Estimates for ideal, clean interfaces

{"formula": "Ga2O3(100) (β-gallia structure) covered by CuAu(101)", "xc": "ML-estimated r2SCAN+rVV10", "remark": "this method failed a lab check: a work of adhesion's change between two substrates", "work of separation W_sep [J m⁻²]": 0.8}
{"formula": "cubic CuI(100) grown on CuAlTe2(001)", "xc": "ML-estimated r2SCAN+rVV10", "work of separation W_sep [J m⁻²]": 1.2}